Approximate values from a learned model for real and hypothetical materials.

1. Ac2FeAlO6 [P4/nbm]: ML-r²SCAN+U modulus of rigidity (G) 106 GPa
2. TlCd4Te3Br7 [#148]: ML-r²SCAN+rVV10 modulus of rigidity (G) 9.5 GPa
3. Ir2Zn3Si [Fd-3m]: ML-r2SCAN meta-GGA modulus of rigidity (G) 71 GPa
4. Co3RhSi8 [I4/mmm]: ML-r2SCAN meta-GGA modulus of rigidity (G) 60 GPa